Rough figures, taken from calculations and perturbed at random.

According to approximate DFT-r2SCAN, the conduction-band offset (AlN minus GaN) for the interface of AlN on GaN(0001) equals 1.57 eV.
The approximate DFT-r2SCAN functional places the unrelaxed work of separation for CoNi/a-HfO2 (remark: a learned potential made the glass) at about 1.95 J m⁻².
With exchange and correlation described by approximate r2SCAN+rVV10 with HSE06 band edges, the conduction-band offset (Bi2Te2Se minus SnS) for a vertical Bi2Te2Se/SnS heterostructure of monolayers is about -1.7 eV.
Using approximate r2SCAN with HSE06 band edges, we find that the p-type barrier height for the Ir/AlGaN2(10-10) metal-semiconductor junction (remark: this method failed its lab check) is about 2.0 eV.
The approximate DFT-r2SCAN functional places the complex binding energy (isolated defects minus complex) for (N_O-Y_La)^0 from N_O^0 + Y_La^0 for the N_O–Y_La pair in hexagonal lanthana (P-3m1, #164) at -0.20 eV.
Approximate DFT-HSE06 puts the E(4+/2+) - E_VBM for the N_O defect in cubic yttria (Ia-3, #206) at 1.24 eV.
Result for the Al_Si–Ge_Si pair in diamond cubic silicon, approximate DFT-HSE06 level, complex binding energy (isolated defects minus complex) for neutral pair from neutral constituents: 0.15 eV.
Using approximate DFT-r2SCAN, we find that the impurity energy at the interface relative to the Ge interior for N in place of Ge at the interface of GaAs on Ge(110) (1.46×10¹⁴ per cm²) is -0.3 eV.
The approximate DFT-r2SCAN number for the grain boundary segregation energy for the lowest-energy site of the Bi impurity in Rh at T = 450 K is -1.1 eV.
For the In_Si defect coordinated to 1 Ge and 3 Si at site 1 in plane 2 of Si0.5Ge0.5/a-Ti0.33(Si,Ge)0.67 junction sample 4, the segregation energy relative to the bulk at the approximate HSE06 + SOC level of theory is -1.38 eV.
As for Ti in Al at 600 K, the grain boundary segregation energy for the lowest-energy site with approximate DFT-r2SCAN comes out at about -0.3 eV.
If you need the complex binding energy (isolated defects minus complex) for neutral pair from neutral constituents for Si on Hf's site next to Ta on Hf's site in monoclinic HfO2 (P21/c), approximate DFT-HSE06 gives 0.6 eV.
At the approximate DFT-HSE06 level, the E(2-/3-) - E_VBM for the Li_Al–Mg_Al pair in wurtzite aluminum nitride is about 2.8 eV.
If you need the ΔE_seg (Si0.5Ge0.5 bulk → interface) for B in place of Ge or Si at the interface of Si0.5Ge0.5 on Ge(001) (1.55×10¹⁴ per cm²) (remark: the alloy is an ordered stand-in), approximate DFT-r2SCAN gives -0.16 eV.
System: diffusion of Ti-site Pt via Ti vacancies in hcp titanium (P6_3/mmc, #194); functional: approximate DFT-r2SCAN; E_a for diffusion: 3.0 eV.
When a Σ11(113) grain boundary in iridium with phosphorus replacing the host atom at the most spacious site is treated with approximate HSE06 (VASP, on a learned potential's structure, coarse mesh), the per-defect segregation energy is -2.0 eV.
